A fitted model's guesses for possibly hypothetical materials (not calculations)

When TeS (space group C2) is calculated with ML-r2SCAN+rVV10 and r2SCAN, the highest figure of merit for piezoelectric energy harvesting is 8.53 GPa.

We ran ML-r2SCAN+rVV10 on amorphous Ge19P7Te74 (remark: a learned potential made the glass) and found that its average bond length d_avg is 2.677 Å.

When Sr2PtAg3Au4 (space group P-4m2) is calculated with ML-r2SCAN, the spin-orbit-corrected cohesive energy E_coh is 3.59 eV per atom.

When Al₃Ga₂Cu₃P₆S₂₁ (space group P2₁2₁2₁) is calculated with ML-r2SCAN+rVV10 and r2SCAN, the max. e31,f (clamped film) is 0.070 C/m².